Rough figures, taken from calculations and perturbed at random

bixbyite Sc2O3 in #206, Zr hopping between interstitial positions, q = +4 by approximate HSE06 -> migration barrier (in all three dimensions) 2.18 eV
zircon-type HfSiO4 in #141, Ar hopping between interstitial positions, q = 0 by approximate HSE06 -> migration barrier (along [0 0 1]) 0.26 eV
hexagonal BN in #194, Mn hopping between interstitial positions, q = +2, unpaired electrons: 5 by approximate HSE06 -> migration barrier (within the (0 0 1) plane) 0.75 eV
BAs in F-43m, Pt migration by the interstitial mechanism, zinc-blende, charge 0 by approximate r2SCAN -> migration barrier (in all three dimensions) 1.18 eV
wurtzite ZnO in #186, Sb hopping between interstitial positions, q = +3 by approximate r2SCAN (remark: In r2SCAN a form with the displaced host atom further from the guest, or the host further rearranged, lies up to 0.3 eV below the lowest compact form) -> migration barrier (within the (0 0 1) plane) 1.14 eV
zincblende GaSb in #216, Ti hopping between interstitial positions, q = +1, unpaired electrons: 3 by approximate r2SCAN (remark: The search reached its limit of time before it had tried every likely hop, so a lower path is likelier than usual) -> migration barrier (in all three dimensions) 0.81 eV
tetragonal SnO in #129, F hopping between interstitial positions, q = -1 by approximate HSE06 -> migration barrier (within the (0 0 1) plane) 0.08 eV
GaN in P63mc, O migration by the interstitial mechanism, wurtzite, charge 0 by approximate r2SCAN -> migration barrier (within the (0 0 1) plane) 2.06 eV